Calculated results with some random noise added

According to approximate HSE06, an extra H atom between lattice sites in the first coordination shell of one Si atom in place of a host Zr atom in monoclinic ZrO2 has a thermodynamic +1/-1 level above the valence band of 3.59 eV.